# Predictions of a model fitted to DFT for materials that may not exist (not calculations)

ML-DFT-r2SCAN run on Zr6AlO [R-3] finished: plasma frequency ωp = 2.57 eV
ML-r²SCAN+rVV10 run on Cu(NH₃)Cl(210) surface [I2₁3], from the bulk band edges finished: valence band maximum below the vacuum level = 4.71 eV
an ML model of a dielectric-dependent hybrid + spin-orbit coupling run on interface of Pb₀.₅Ca₀.₅HfO₃ with KTaO₃, pseudomorphic on BaSnO₃(001) (remark: this method failed a lab check) finished: CBO (second layer − the first layer) = -1.73 eV
ML-r²SCAN+rVV10 run on RuAl(110) contact to 1L-BiOI finished: unrelaxed work of separation W_sep = 0.70 J/m2
ML-DFT-r2SCAN run on Ti [Im-3m], dilute Hf solute finished: enthalpy of dissolution of the solute from its elemental form = 0.30 eV
ML-r²SCAN and HSE06 run on Mn2SiS4 [Pnma] finished: static dielectric constant = 10.8
ML-DFT-r2SCAN run on Dy₂Cu(SO₄)₂(TeO₃)₂(001) surface [P1̄], from the bulk band edges (remark: 4f levels left out) finished: valence band maximum below the vacuum level = 6.84 eV
ML-DFT-HSE06 run on YWN₃ [P2₁/m], yttrium-site zirconium (Zr_Y) (remark: further charges may be stable) finished: trap level Et − Ev (0/+) = 2.31 eV
ML-r²SCAN+rVV10 run on AgZnBSe₃ [P2₁] finished: formation enthalpy = -0.34 eV/atom
ML-r²SCAN+rVV10 run on SrZnNi₁₅Sb₅ [I4/mmm] finished: plasma frequency ωp = 2.84 eV
an ML model of a dielectric-dependent hybrid + spin-orbit coupling run on interface of La₀.₅Bi₀.₅Al₀.₇₅In₀.₂₅O₃ with KTaO₃, pseudomorphic on SrHf₀.₇₅Ti₀.₂₅O₃(001) (remark: this method failed a lab check) finished: VBO (first layer − the second layer) = 0.27 eV
ML-r²SCAN+U run on Ca₂₃HgSb₈(BO₃)₈ [P3m1] finished: me* = 0.50 mₑ
ML-RPBE run on LaGeNi₂Sn₂(011̄2) surface [R3̄m] finished: RPBE adsorption energy of CH₃ = 0.80 eV
ML-r²SCAN+rVV10 with HSE06 band edges run on TiTe₂ contact to 1L-SnSe₂ (remark: this method failed a lab check) finished: n-type SBH = 0.21 eV
ML-DFT-r2SCAN run on AgZn2MnS4 [P21] (remark: without LO-TO splitting) finished: top zone-centre optical mode = 345 1/cm
ML-DFT-r2SCAN run on La4Ga2Se9 [P21/c], Ga and La on each other's sites, charge: 0 finished: total energy change on exchanging the positions of two nearby atoms = 2.73 eV